# A fitted model's guesses (not calculations)

ML-r2SCAN gives a single titanium impurity atom in body-centered cubic Nb a heat of solution with respect to the pure elemental solute of 0.20 eV. ML-r2SCAN+rVV10 gives Ba$_2$O(TeO$_4$) [P2$_1$/c, No. 14] an estimated E$_g$ of 2.86 eV. ML-r2SCAN gives Ba$_4$Yb$_3$Mg$_3$Ag$_2$Pd$_{10}$(331) surface [Fm-3m, No. 225] a workfunction of 2.80 eV. ML-r2SCAN gives Mg and Sb on each other's sites in Mg3NiSb [P2] (charge: 0) a ΔE for site exchange of a nearby atom pair of 1.41 eV. ML-r2SCAN predicts that amorphous Al52Li37La11 oxynitride with 28% N (remark: a learned potential made the glass) has a static dielectric constant of 11.3. ML-r2SCAN with HSE06's shift gives amorphous As3Se58S39 (remark: a learned potential made the glass; this method failed a lab check) an estimated Tauc band gap of 1.75 eV. ML-r2SCAN gives a neutral vacancy on the S sublattice ($\mathrm{V_{S}}$) in BaMn$_3$S$_4$ [I-42d, No. 122] (S-rich chemical potentials) a defect formation enthalpy ΔH$_f$ of 3.87 eV. ML-r2SCAN with hybrid band edges gives an a-B$_2$Hf$_2$O$_7$ gate dielectric on SiGe (remark: a learned potential made the glass; this method failed a lab check) a conduction band offset (B$_2$Hf$_2$O$_7$ minus SiGe) of 2.51 eV. ML-r2SCAN predicts that BaSrLa$_2$Ag$_2$Sn$_3$ [I4/mmm, No. 139] has a bulk resistivity at room temperature of 97 μΩ-cm. ML-r2SCAN predicts that GaCl3 [Pmna] has a static dielectric constant ε$_0$ of 4.62. ML-r2SCAN+U gives Sr$_2$ScNbO$_6$ [C2/m, No. 12] a valence-band hole effective mass of 2.49 m_e. ML-r2SCAN+rVV10 gives Pt$_2$Ge(0001) surface [P6$_3$/mmc, No. 194] a surface energy per unit area of 1.44 J/m2. ML-r2SCAN+rVV10 predicts that ordered Mg$_{0.25}$Cd$_{0.75}$Se(011) surface [Amm2, No. 38] has a surface energy per unit area of 0.53 J/m2. ML-r2SCAN+rVV10 gives amorphous In$_{30}$As$_{19}$Sb$_{16}$Te$_{35}$ (at.%) (remark: a learned potential made the glass) a ρ of 5.91 g/cm³. ML-r2SCAN with HSE06 band edges gives the MoPt$_2$Si$_3$–H-terminated diamond(110) interface (remark: this method failed a lab check) a φ$_{Bn}$ of 4.91 eV. ML-HSE06 gives an Al-on-Ba antisite ($\mathrm{Al_{Ba}}$) in BaAl$_2$Se$_4$ [Fddd, No. 70] (remark: further charges may be stable) an E(-1/0) - E$_{VBM}$ of 2.03 eV.